Estimated by a model fitted to DFT

Compound	Symmetry	Case	Method	Remark	Result
hexagonal La2O3	-	In occupying one La site directly beside an interstitial K atom	estimated HSE06	shallow levels aren't counted	+1/-1 ionization level above the VBM 4.52 eV
wurtzite GaN	-	Ag in interstitial configuration carrying total charge +1	ML-r2SCAN	-	long-range migration barrier 0.75 eV
zircon-type HfSiO4	-	silver in place of one silicon atom paired with substitutional nitrogen on the oxygen sublattice	estimated HSE06	-	complex binding energy, Ag_Si(0) + N_O(+2) → Ag_Si–N_O(+2) 4.47 eV
InGaZnO4	P2/m	complex of a Hf atom occupying an In site and Zr replacing a Ga atom, an ordered alloy	ML-predicted HSE06	-	Fermi-level-dependent binding energy at the valence band's top -0.07 eV
monoclinic HfO2	P21/c	nearest-neighbor pair of Ti in place of one Hf atom and K in place of one Hf atom	estimated HSE06	-	binding energy of the complex formed via K_Hf(+1) + Ti_Hf(0) → K_Hf–Ti_Hf(+1) 0.88 eV
monoclinic ZrO2	-	nearest-neighbor pair of N in place of one O atom and a B_Zr substitution	ML-HSE06	-	neutral-state association energy 2.54 eV
c-Si	-	vacancy of Si next to interstitial Fe	surrogate HSE06	-	binding energy (positive if they attract) (Fermi level at the conduction band's bottom) 1.92 eV
alpha-Al2O3	R-3c	Zn on Al's site next to interstitial vanadium (V, which isn't a vacancy)	ML-HSE	shallow levels aren't counted	(+/2+) defect level above the top of the valence band 2.82 eV
Hf0.5Zr0.5O2 in hafnia's polar orthorhombic form, with Hf and Zr in alternate (001) planes	-	nearest-neighbor pair of a vacant zirconium site and yttrium substituting for hafnium	surrogate HSE06	shallow levels aren't counted	position of the -1/-2 level above the VBM 1.85 eV
Y3Al5O12	Ia-3d	Sn migration by the interstitial mechanism, garnet, charge +2	ML-r2SCAN	-	migration barrier 1.12 eV
SiO2	P3221	interstitially diffusing Cu in charge state +2, α-quartz	ML-predicted r2SCAN	-	hopping barrier for long-range diffusion 0.13 eV
cubic BN	-	interstitially diffusing Ca with charge +2	ML-estimated r2SCAN	-	migration barrier 2 eV
β-Ga2O3	C2/m	nearest-neighbor pair of Sr replacing a Ga atom and Fe on the Ga site	surrogate HSE06	-	complex binding energy, Fe_Ga(0) + Sr_Ga(0) → Fe_Ga–Sr_Ga(0) 0.52 eV
4H-SiC	-	Al on Si's site next to Cl on C's site	ML-HSE06	-	binding energy (attraction positive) for Al_Si(-1) + Cl_C(+3) → Al_Si–Cl_C(+2) 2.08 eV
diamond-cubic Ge	-	complex of Te at a Ge site and an extra, interstitial C atom	surrogate HSE06	shallow levels aren't counted	ε(+2/+1) above the valence band maximum 0.2 eV
2H-WS2	P63/mmc	Cl on S's site next to F on S's site	surrogate HSE06	-	binding energy associated with Cl_S(+1) + F_S(0) → Cl_S–F_S(+1) 0.25 eV
ZnS	F-43m	W_Zn + V_Zn complex with charge -2, zinc-blende	ML-estimated r2SCAN	-	diffusion barrier 1.85 eV
w-AlN	-	Fe_Al-V_Al complex	ML-estimated HSE06	-	complex binding energy for total charge -3 0.36 eV
cassiterite (SnO2)	-	indium replacing a tin atom next to substitutional yttrium on the tin sublattice	surrogate HSE06	shallow levels aren't counted	transition level above valence band (-1/-2) 1.44 eV
bixbyite In2O3	-	Li_In-Sn_In pair	estimated HSE06	-	charge-conserving binding energy for Li_In(-1) + Sn_In(+1) → Li_In–Sn_In(0) 0.57 eV
wurtzite ZnO	-	substitutional B on the Zn site adjacent to Si on the Zn sublattice	ML-estimated HSE06	-	complex binding energy for total charge +3 -0.72 eV
zinc-blende GaP	F-43m	one C atom in place of a host Ga atom in the first coordination shell of Sr at a site normally held by Ga	surrogate HSE06	-	neutral complex dissociation energy 2.49 eV
beta-Si3N4	-	silicon vacancy beside silver replacing a silicon atom	ML-estimated HSE06	-	binding energy with pair and constituents neutral 2.45 eV
CuAu-I ordered InGaAs2	P-4m2	Na_In-W_Ga pair, an ordered alloy	ML-HSE06	-	binding energy (positive if they attract) (Na_In(-2) + W_Ga(+2) → Na_In–W_Ga(0)) 1.05 eV
bixbyite Sc2O3	-	complex of calcium at a scandium site and substitutional gallium on the scandium sublattice	ML-HSE06	shallow levels aren't counted	energy of the -1/-3 transition above the valence band top 5.55 eV
bulk 2H-WSe2	-	N atom occupying a Se site next to Si at a W site	ML-predicted HSE06	-	energy gain upon N_Se(-1) + Si_W(-2) → N_Se–Si_W(-3) -0.86 eV
zinc-blende GaAs	-	first-neighbour pair formed by the Sb-on-Ga substitution and B substituting for Ga	ML-estimated HSE06	-	binding energy of the pair in charge state +2 0.01 eV
cubic diamond (C)	-	first-neighbour pair formed by an extra Mn atom between lattice sites and the Mg_C substitutional defect	estimated HSE06	-	charge-conserving binding energy for Mg_C(-2) + Mn_i(+1) → Mg_C–Mn_i(-1) 4.02 eV
cubic ZnTe	-	interstitial C next to interstitial Na	surrogate HSE06	-	complex binding energy with E_F at the valence band's top -0.23 eV
bixbyite Y2O3	-	Te occupying one O site and Mo substituting for Y on neighbouring sites	surrogate HSE06	-	pair binding energy (Mo_Y(+1) + Te_O(0) → Mo_Y–Te_O(+1)) 1.13 eV
zinc-blende InP	-	Nb on In's site next to a vacancy of P	ML-predicted HSE06	shallow levels aren't counted	+3/+2 ionization level above the VBM 0.21 eV
zinc-blende CdTe	-	Be on the Cd sublattice directly beside a single Sc atom replacing Cd	surrogate HSE06	-	neutral complex dissociation energy 0.05 eV